{"compound": "SiGe (78.125% Ge)/SiGe (93.75% Ge) grown on Ge(110)", "method": "ML-HSE06 + SOC", "remark": "this method failed a lab check", "conduction-band offset (second layer minus the first layer) [eV]": 0.0}
{"compound": "ZnSe0.875Te0.125/AlAs on Al0.6875Ga0.3125As(001)", "method": "ML-HSE06 + SOC", "remark": "this method failed a lab check", "conduction-band offset (second layer minus the first layer) [eV]": 0.1}
{"compound": "InP0.875Sb0.125/In0.6875Ga0.3125As0.3125P0.6875 on Zn0.0625Cd0.9375Se(110)", "method": "ML-HSE06 + SOC", "remark": "this method failed a lab check", "conduction-band offset (second layer minus the first layer) [eV]": -0.1}
{"compound": "InGaAs (50% In)/MgSTe (43.75% Te) grown on Zn0.375Cd0.625Se(001)", "method": "ML-HSE06 + SOC", "remark": "this method failed a lab check", "conduction-band offset (second layer minus the first layer) [eV]": 1.3}
{"compound": "Si/SiGe (25% Ge) grown on Si0.5Ge0.5(110)", "method": "ML-HSE06 + SOC", "remark": "this method failed a lab check", "conduction-band offset (second layer minus the first layer) [eV]": 0.1}
{"compound": "Hg0.5Zn0.1875Mg0.3125Se/In0.125Al0.75Ga0.125As grown on GaAs(110)", "method": "ML-HSE06 + SOC", "remark": "this method failed a lab check", "conduction-band offset (second layer minus the first layer) [eV]": 1.0}
{"compound": "GaAs0.875P0.125/Cd0.875Mg0.125S0.3125Se0.6875 on GaSb(001)", "method": "ML-HSE06 + SOC", "remark": "this method failed a lab check", "conduction-band offset (second layer minus the first layer) [eV]": 0.1}
{"compound": "GaAsSb (62.5% Sb)/MgSSe (75% Se) grown on ZnTe(001)", "method": "ML-HSE06 + SOC", "remark": "this method failed a lab check", "conduction-band offset (second layer minus the first layer) [eV]": 0.7}
{"compound": "Al0.4375Ga0.5625As/Si0.8125Ge0.125Sn0.0625 on Ge(001)", "method": "ML-HSE06 + SOC", "remark": "this method failed a lab check", "conduction-band offset (second layer minus the first layer) [eV]": -0.7}
{"compound": "In0.25Ga0.75As0.75Sb0.25/Al0.875Ga0.125As0.5625P0.4375 grown on GaAs(001)", "method": "ML-HSE06 + SOC", "remark": "this method failed a lab check", "conduction-band offset (second layer minus the first layer) [eV]": 0.1}
{"compound": "In0.4375Al0.4375Ga0.125As/CdSSe (50% Se) grown on InAs(110)", "method": "ML-HSE06 + SOC", "remark": "this method failed a lab check", "conduction-band offset (second layer minus the first layer) [eV]": -0.1}
{"compound": "InAs/In0.5625Al0.25Ga0.1875As0.8125P0.1875 on GaSb(001)", "method": "ML-HSE06 + SOC", "remark": "this method failed a lab check", "conduction-band offset (second layer minus the first layer) [eV]": 0.4}
{"compound": "In0.1875Al0.125Ga0.6875N/AlGaN (56.25% Al) grown on GaN(0001)", "method": "ML-HSE06 + SOC", "remark": "this method failed a lab check", "conduction-band offset (second layer minus the first layer) [eV]": 1.0}
{"compound": "In0.4375Ga0.5625As0.0625P0.9375/AlGaAs (50% Al) grown on GaSb(001)", "method": "ML-HSE06 + SOC", "remark": "this method failed a lab check", "conduction-band offset (second layer minus the first layer) [eV]": 0.2}
{"compound": "AlAs0.1875P0.8125/In0.0625Ga0.9375As0.8125P0.1875 on InP(110)", "method": "ML-HSE06 + SOC", "remark": "this method failed a lab check", "conduction-band offset (second layer minus the first layer) [eV]": -0.3}
{"compound": "In0.125Ga0.875As0.3125P0.6875/Zn0.0625Mg0.9375S0.6875Te0.3125 grown on GaAs(001)", "method": "ML-HSE06 + SOC", "remark": "this method failed a lab check", "conduction-band offset (second layer minus the first layer) [eV]": 0.3}